Values estimated by a neural network for materials that may not exist (not simulated directly).

orthorhombic perovskite KCaF3, yttrium on the calcium site; ML-r2SCAN with HSE06 band edges (remark: further charges may be stable); transition level above valence band (0/-1): 8.58 eV
SnSO3 in C2/m, Bi on O's site; ML-HSE06 (remark: further charges may be stable); transition level above valence band (0/-1): 1.59 eV
BPO4 in I-4, germanium on the boron site; ML-HSE06 (remark: further charges may be stable); transition level above valence band (0/-1): 5.66 eV
Sr2Ca2As2O in I4/mmm, Na on Sr's site; ML-HSE06 (remark: further charges may be stable); transition level above valence band (0/-1): 0.00 eV
LiBaBi in P63/mmc, Li vacancy; ML-r2SCAN+rVV10 with HSE06 band edges (remark: further charges may be stable); transition level above valence band (0/-1): 0.00 eV
SiO2 in Ibam, vacancy on the oxygen sublattice; ML-r2SCAN+rVV10 with HSE06 band edges (remark: further charges may be stable); transition level above valence band (0/-1): 7.13 eV
CdNa2SiSe4 in I222, Na vacancy; ML-HSE06 (remark: further charges may be stable); transition level above valence band (0/-1): 0.31 eV
La7NdBi7IO32 in P1, ruthenium on the oxygen site; ML-r2SCAN with HSE06 band edges (remark: further charges may be stable; 4f levels left out); transition level above valence band (0/-1): 1.66 eV